The room-temperature ML-estimated thermal conductivity for K2TiBr6 is approximately 1.15 W/(m K).

The room-temperature ML-estimated total thermal conductivity of K2CrLuF8 is 1.34 W/(m K).

BaRb2Sb2 has an ML-estimated total thermal conductivity of 1.68 W/(m K).

Right, the ML-estimated room-temperature thermal conductivity of Na2PbO3 is 3.27 W m⁻¹ K⁻¹.

Answer: the room-temperature ML-estimated thermal conductivity λ of TlAgF2 is 0.355 W/m·K.

ML-estimated thermal conductivity of CdH4Sb2Te4 is 0.0125 W/(cm K) at RT.

The ML-estimated thermal conductivity κ of Yb4Pr2Hf4O17 is 2.95 W/m·K.